These calculated values have been blurred a little, so none is exact.

For AlSb/Hg0.1875Zn0.8125Te on AlSb(110), the valence band offset Ev(first layer) − Ev(second layer) at the approximate HSE06 + SOC level of theory is -0.04 eV.
The entry for KNbO3/Ba0.5Ca0.5ZrO3 on Ba0.5Ca0.5ZrO3(001) records the approximate dielectric-dependent hybrid + SOC valence band offset Ev(first layer) − Ev(second layer) as about 0.70 eV.
Density functional theory with approximate HSE06 + SOC puts the valence band offset Ev(first layer) − Ev(second layer) for the Mg0.625Zn0.375S/AlSb0.1875P0.8125 heterojunction, pseudomorphic on Ge(110) at -1.9 eV.
Approximate dielectric-dependent hybrid + SOC | the BiScO3/Sr0.5Pb0.5Zr0.25Ti0.75O3 heterojunction, pseudomorphic on BiScO3(001) | valence band offset Ev(first layer) − Ev(second layer) | -0.28 eV
The approximate dielectric-dependent hybrid + SOC value of the valence band offset Ev(first layer) − Ev(second layer) for BaZr0.5Ti0.5O3/KNbO3 on BaZr0.5Ti0.5O3(001) is -0.37 eV.
Within approximate HSE06 + SOC, the valence band offset Ev(first layer) − Ev(second layer) for the Mg0.25Cd0.75Te/Mg0.125Cd0.875Te heterojunction, pseudomorphic on CdTe(001) comes to about -0.08 eV.
When the β-In0.5Al1.5O3/β-Al0.75In0.5Ga0.75O3 heterojunction, pseudomorphic on β-Ga2O3(001) (remark: this method failed a lab check: barrier for holes) is treated with approximate dielectric-dependent hybrid + SOC, the valence band offset Ev(first layer) − Ev(second layer) is -0.4 eV.
Using approximate HSE06 + SOC, we find that the valence band offset Ev(first layer) − Ev(second layer) for In0.0625Ga0.9375N/In0.25Al0.5Ga0.25N on ZnO(10−10) (remark: this method failed a lab check: barrier for holes) is 0.10 eV.
Next is the Ga0.3125Al0.6875Sb/Al0.9375In0.0625Sb heterojunction, pseudomorphic on InAs(001), where approximate HSE06 + SOC puts the valence band offset Ev(first layer) − Ev(second layer) at about 0.08 eV.
In approximate HSE06 + SOC, the valence band offset Ev(first layer) − Ev(second layer) associated with the Cd0.6875Hg0.3125S/CdTe0.0625S0.9375 heterojunction, pseudomorphic on Hg0.3125Cd0.6875S(001) is about 0.0 eV.
With the approximate HSE06 + SOC functional, the valence band offset Ev(first layer) − Ev(second layer) for the GaSb0.3125As0.6875/AlSb0.25As0.75 heterojunction, pseudomorphic on AlAs0.75Sb0.25(001) works out to 0.49 eV.
Approximate HSE06 + SOC predicts the valence band offset Ev(first layer) − Ev(second layer) for the Ga0.3125In0.6875As/AlSb0.4375As0.5625 heterojunction, pseudomorphic on InP(001) to be about -0.07 eV.
The approximate HSE06 + SOC data give the valence band offset Ev(first layer) − Ev(second layer) for Cd0.6875Mg0.3125Se/Cd0.875Mg0.125Se on GaSb(001) as -0.18 eV.
In approximate dielectric-dependent hybrid + SOC, the valence band offset Ev(first layer) − Ev(second layer) associated with the β-Ga0.75Al1.25O3/β-Ga0.5Al1.5O3 heterojunction, pseudomorphic on β-Al1.5Ga0.5O3(001) (remark: this method failed a lab check: barrier for holes) is 0.42 eV.
At the approximate dielectric-dependent hybrid + SOC level, the valence band offset Ev(first layer) − Ev(second layer) for the BaTi0.25Zr0.75O3/LaScO3 heterojunction, pseudomorphic on BaZr0.75Ti0.25O3(001) is 0.15 eV.
In the approximate HSE06 + SOC description of the Al0.375In0.625P/Ga0.75In0.25P heterojunction, pseudomorphic on GaAs(110), the valence band offset Ev(first layer) − Ev(second layer) is about -0.11 eV.
